compound, space group, case, method, electron work function [eV]
(100) Ta2Ag surface, Pnma, -, ML-r2SCAN+rVV10, 4.22
(21-32) BaZn5 surface, P6/mmm, -, ML-r²SCAN, 3.06
(10-11) LaBr surface, P63/mmc, -, ML-r2SCAN+rVV10, 2.78
LaSn5, P4/mmm, (103) surface, ML-PBEsol, 3.88
(011) Ca3Mg4Ta9Be24C23 surface, Pmmn, -, ML-r²SCAN, 3.44
(105) ZnZr4Pt3 surface, I4/mmm, -, ML-r²SCAN, 3.75
(210) SrRh4Sn2 surface, Pnma, -, ML-r²SCAN, 3.83
(100) Ca4Si3GePd4 surface, I4/mmm, -, ML-r²SCAN, 3.58